Learned estimates of DFT results for possibly hypothetical materials (not first-principles results)

We ran ML-hybrid DFT (HSE06) on V on Mg's site in MgCdGe2As4 (I-4) (remark: further charges may be stable) and found that its (+/0) charge transition level above the VBM is 0.56 eV. We ran ML-DFT (r2SCAN) on the (20-21) facet of Pb<sub>6</sub>O<sub>12</sub>BN (P-6, no. 174) and found that its γ<sub>surf</sub> is 0.34 J/m^2. We ran ML-r2SCAN with HSE06 band edges on Al on Bi's site in BiAl2P3 (Cc) (in the growth that favours it most) (remark: further charges may be stable) and found that its energy of defect formation with the Fermi level at the gap centre is 0.95 eV. We ran ML-HSE06 on a learned potential's paths on Ge interstitial migration in dicalcium germanide (Ca<sub>2</sub>Ge) (Fm-3m, no. 225) (path: the easiest) and found that its migration barrier is 1.04 eV.